Surrogate-model predictions

rutile TiO2, C at an O site next to an extra, interstitial Cu atom | surrogate HSE06 | binding energy of the pair in charge state -1 0.8 eV
β-Ga2O3, Zr at a site normally held by Ga as a nearest neighbour of substitutional I on the O site | ML-HSE06 (remark: shallow levels aren't counted) | (+4/+3) level measured from the valence band maximum 0.33 eV
monoclinic HfO2, Be_Hf-Na_i pair | ML-predicted HSE06 | reaction energy gain for Be_Hf(+1) + Na_i(+1) → Be_Hf–Na_i(+2) 0.95 eV
Al2O3 in C2/m, vacancy-assisted Se on O sites (with V_O) with charge 0, θ-phase | estimated HSE06 | migration barrier 4.4 eV
HfZrO4 in Pc, Y_Hf substitution beside substitutional Ge on the Hf sublattice, an ordered alloy | surrogate HSE06 (remark: shallow levels aren't counted) | -1/-3 transition level relative to the CBM (downward) 1.18 eV
bulk 2H-MoS2, single C atom replacing Mo directly beside a single Li atom replacing Mo | ML-HSE06 | binding energy (positive if they attract) (C_Mo(-1) + Li_Mo(-2) → C_Mo–Li_Mo(-3)) 0.64 eV
cuprite (Cu2O), Te at a site normally held by O and a single Br atom replacing O on neighbouring sites | estimated HSE06 (remark: shallow levels aren't counted) | energy of the +1/-1 transition below the conduction band bottom 0.81 eV
c-BN, Zn at a B site beside Re on the B site | ML-estimated HSE06 (remark: shallow levels aren't counted) | ε(0/-1) − E_V 4.52 eV
bixbyite In2O3, Be on the In sublattice directly beside Sc occupying one In site | ML-predicted HSE06 | binding energy in the neutral charge state 0.18 eV
SiGe, ordered as zinc blende (the real alloy is random), 1NN complex of an interstitial Cr atom with one Na atom in an interstitial position | ML-predicted HSE06 | stabilization energy of the pair in Cr_i(0) + Na_i(+1) + e⁻ → Cr_i–Na_i(0) 0.33 eV
rhombohedral perovskite LaAlO3, complex formed by interstitial vanadium and a Re atom occupying a La lattice site | estimated DFT-HSE06 | Eb (positive means attraction) for Re_La^0 + vanadium_i^+1 → (Re_La–vanadium_i)^+1 2.04 eV
zinc-blende GaSb, Ta atom occupying a Ga site paired with substitutional Zn on the Ga sublattice | ML-predicted HSE06 | binding energy (positive if they attract) (Fermi level at the conduction band's bottom) 0.01 eV
α-quartz SiO2 in P3221, nearest-neighbour pair of Y substituting for Si and Li substituting for Si | surrogate HSE06 | binding energy, neutral complex from neutral partners 3.28 eV
tetragonal ZrO2, 0 state of C_O + V_O complex | ML-predicted r2SCAN | energy barrier for diffusion (excluding formation) 1.44 eV
alpha-GaN, substitutional Si on the N sublattice beside substitutional O on the N sublattice | ML-estimated HSE06 | charge-conserving binding energy for O_N(+1) + Si_N(-1) → O_N–Si_N(0) 0.51 eV
wurtzite ZnO in P63mc, Be_Zn substitution paired with an In atom occupying a Zn site | surrogate HSE06 | energy lowering upon pairing, Be_Zn(0) + In_Zn(+1) → Be_Zn–In_Zn(+1) 0.09 eV
cubic ZnSe, first-neighbour pair formed by Ti occupying one Zn site and substitutional P on the Zn site | estimated HSE06 | fixed-charge binding energy (q = 0) 0.53 eV
hexagonal La2O3 in P-3m1, substitutional N on the O site next to C occupying one La site | ML-estimated HSE06 | binding energy (Fermi level at mid-gap) 1.16 eV
silicon, single C atom replacing Si and Pd substituting for Si side by side | ML-predicted HSE06 | energy released by the reaction C_Si(0) + Pd_Si(-1) → C_Si–Pd_Si(-1) 0.52 eV
wurtzite AlN in P63mc, Ti replacing an Al atom beside Sb at an Al site | estimated HSE06 (remark: shallow levels aren't counted) | energy of the +3/+2 transition above the valence band top 2.38 eV
diamond, Ag on C's site next to As on C's site | estimated HSE06 (remark: shallow levels aren't counted) | energy of the -1/-2 transition below the conduction band bottom 1.24 eV
C-type Y2O3, nearest-neighbour configuration of La on the Y sublattice and one Ge atom in place of a host Y atom | ML-predicted HSE06 (remark: shallow levels aren't counted) | transition level above valence band (-2/-3) 5.24 eV
germanium, complex of one Sb atom in place of a host Ge atom and an interstitial Na atom at nearest-neighbour separation | ML-HSE06 | binding energy for E_F pinned at mid-gap -0.29 eV
4H-SiC, S on the C sublattice directly beside Sn occupying one C site | ML-HSE06 | charge-conserving binding energy for S_C(0) + Sn_C(0) → S_C–Sn_C(0) 0.06 eV
fluorite CaF2, Na_Ca-Li_i pair | estimated HSE06 | pair binding energy (Na_Ca(0) + Li_i(+1) → Na_Ca–Li_i(+1)) 0.38 eV
2H-WSe2, vacancy of W next to interstitial Li | ML-estimated HSE06 (remark: shallow levels aren't counted) | position of the -1/-2 level above the VBM 0.88 eV
wurtzite BeO, complex of barium at a beryllium site and a hafnium atom occupying a beryllium site | estimated HSE06 | binding energy (positive if they attract) (Fermi level at mid-gap) 0.41 eV
zinc-blende GaP in F-43m, chromium atom at an interstitial site beside beryllium substituting for gallium | estimated HSE06 | energy lowering upon pairing, Be_Ga(-1) + Cr_i(0) → Be_Ga–Cr_i(-1) 0.27 eV
ZnS in F-43m, interstitial Mo diffusion, zinc-blende, charge +2 | ML-HSE06 | activation energy for migration 1.04 eV
zinc-blende GaAs, nearest-neighbour configuration of the As monovacancy and the Fe_i defect | surrogate HSE06 | energy gain upon v_As(+1) + Fe_i(+1) → v_As–Fe_i(+2) 0.55 eV
zinc-blende AlAs, complex of Mg substituting for Al and the F_As substitutional defect at nearest-neighbour separation | ML-estimated HSE06 | binding energy (Fermi level at mid-gap) 1.55 eV
In0.5Ga0.5As, with In and Ga in alternate (001) planes (the real alloy is mostly random), nearest-neighbour pair of a single Al atom replacing In and S at a site normally held by As | ML-HSE06 | binding energy at E_F = the conduction band's bottom -0.09 eV